Surrogate-model predictions

Crystal & Case & Theory & Remark & Result \\
\hline
4H-SiC & Cu on C's site next to P on Si's site & ML-estimated HSE06 & shallow levels aren't counted & 0/-1 level relative to the VBM 1.63 eV \\
cuprite Cu2O & extra, interstitial Mn atom beside Cd at a Cu site & ML-estimated HSE06 & shallow levels aren't counted & position of the +3/+2 level above the VBM 0.09 eV \\